Machine-learning estimates for materials that may not exist (not simulated directly)

Crystal & Symmetry & Method & Daylight through a 10 nm film [%] \\
\hline
BaAu10In2 & Fmmm & ML-r2SCAN & 29 \\